Estimated by a model fitted to DFT

| crystal | symmetry | system | method | remark | (+3/+4) CTL above the VBM [eV] |
|---|---|---|---|---|---|
| wurtzite GaN | P63mc | interstitial Cr next to interstitial Li | ML-estimated HSE | shallow levels aren't counted | 0.16 |